Q: What does ML-r²SCAN with HSE06 band edges give for substitutional palladium on the sodium site in Na4ZnP2 (C2/m, No. 12) (growth conditions most conducive to defect formation) (remark: further charges may be stable)?
A: The formation energy with the Fermi level at midgap is 1.57 eV.

Q: What does ML-r²SCAN with HSE06 band edges give for substitutional nitrogen on the tellurium site in SiGe3Te4Ir3Au (Cm, No. 8) (growth conditions most conducive to defect formation) (remark: further charges may be stable)?
A: The formation energy with the Fermi level at midgap is 4.36 eV.

Task: estimate the ML-r²SCAN+rVV10 with HSE06 band edges result for a vacant tantalum site in Au3TaTe4 (P-43m, No. 215) (growth conditions most conducive to defect formation) (remark: further charges may be stable).
Answer: formation energy with the Fermi level at midgap 1.72 eV

Q: What does ML-r²SCAN with HSE06 band edges give for substitutional carbon on the phosphorus site in zinc silicon diphosphide (ZnSiP2) (I-42d, No. 122) (growth conditions most conducive to defect formation) (remark: further charges may be stable)?
A: The formation energy with the Fermi level at midgap is 1.55 eV.

Task: estimate the ML-r²SCAN with HSE06 band edges result for substitutional zinc on the lithium site in Li4Be3O5 (C2, No. 5) (growth conditions most conducive to defect formation) (remark: further charges may be stable).
Answer: formation energy with the Fermi level at midgap 1.25 eV

Task: estimate the ML-r²SCAN with HSE06 band edges result for Ti on Sc's site in SrSc2TiO6 (R3) (in the growth that favours it most) (remark: further charges may be stable).
Answer: formation energy with the Fermi level at midgap -1.69 eV

Task: estimate the ML-r²SCAN with HSE06 band edges result for a vacant bismuth site in YBiW2O9 (C2/c, No. 15) (growth conditions most conducive to defect formation) (remark: further charges may be stable).
Answer: formation energy with the Fermi level at midgap 2.55 eV

Task: estimate the ML-r²SCAN+rVV10 with HSE06 band edges result for Sm on Pt's site in PtSb2S4 (P-1) (in the growth that favours it most) (remark: further charges may be stable).
Answer: formation energy with the Fermi level at midgap 1.78 eV

Task: estimate the ML-r²SCAN with HSE06 band edges result for a silicon self-interstitial in distrontium silicate (Sr2SiO4) (P-3m1, No. 164) (growth conditions most conducive to defect formation) (remark: further charges may be stable).
Answer: formation energy with the Fermi level at midgap 3.84 eV

Q: What does an ML model of the study of a defect (r²SCAN, against HSE06's band edges) give for K vacancy in K2TaNbO6 (R3) (remark: further charges may be stable)?
A: The defect formation energy E_f (EF at midgap, most favorable chemical potentials) is 0.44 eV.

Task: estimate the ML-r²SCAN with HSE06 band edges result for a silicon self-interstitial in In2SiSe (I-42d, No. 122) (growth conditions most conducive to defect formation) (remark: further charges may be stable).
Answer: formation energy with the Fermi level at midgap 2.08 eV

Q: What does ML-r²SCAN with HSE06 band edges give for substitutional strontium on the indium site in In2Ti2O7 (C2/m, No. 12) (growth conditions most conducive to defect formation) (remark: further charges may be stable)?
A: The formation energy with the Fermi level at midgap is 1.20 eV.

Q: What does an ML model of the study of a defect (r²SCAN+rVV10, against HSE06's band edges) give for substitutional arsenic on the sulfur site in Sr2MgS3 (P-3m1, No. 164) (remark: further charges may be stable)?
A: The defect formation energy E_f (EF at midgap, most favorable chemical potentials) is 0.98 eV.

Q: What does ML-r²SCAN+rVV10 with HSE06 band edges give for substitutional lithium on the mercury site in HgCd3Te4 (P-43m, No. 215) (growth conditions most conducive to defect formation) (remark: further charges may be stable)?
A: The formation energy with the Fermi level at midgap is 0.24 eV.

Q: What does ML-r²SCAN with HSE06 band edges give for a vacant zirconium site in zirconium nickel stannide (ZrNiSn) (F-43m, No. 216) (growth conditions most conducive to defect formation) (remark: further charges may be stable)?
A: The formation energy with the Fermi level at midgap is 3.32 eV.

Task: estimate the ML-r²SCAN with HSE06 band edges result for substitutional chlorine on the oxygen site in Al4TiO8 (C2/m, No. 12) (growth conditions most conducive to defect formation) (remark: further charges may be stable).
Answer: formation energy with the Fermi level at midgap -0.32 eV